Q: What does ML-DFT (r2SCAN) give for Ru in the Co matrix (T = 750 K)?
A: The free energy of segregation to grain boundaries is -0.2 eV.

Q: What does ML-DFT (r2SCAN) give for Fe in Al at 900 K?
A: The free energy of segregation to grain boundaries is -0.3 eV.